Predictions of a model fitted to DFT for known or invented materials:

ML-DFT (r2SCAN) run on Ca2AgSn intermetallic (space group Fm-3m) finished: permittivity at 633 nm (ε2) = 16
ML-DFT (r2SCAN) run on Hf10Ti11In18 intermetallic (space group Pm) finished: permittivity at 633 nm (ε2) = 22
ML-r2SCAN+rVV10 run on YZnGeTe3 (space group Cmcm) finished: permittivity at 633 nm (ε2) = 8
ML-DFT (r2SCAN) run on NbMo14Cr (space group P4/mmm) finished: permittivity at 633 nm (ε2) = 32